Approximate values from a learned model for real and hypothetical materials (not calculations)

[ML-r2SCAN] ordered GaTe₀.₃₇₅S₀.₆₂₅ (space group R3m, #160), (0001) slab: ionization energy = 5.48 eV
[ML-r2SCAN+U] scandium vanadium platinum oxide Sc₂VPtO₆ (space group R3, #146) (remark: without LO-TO splitting): highest-frequency Γ mode without LO–TO splitting = 645 cm^-1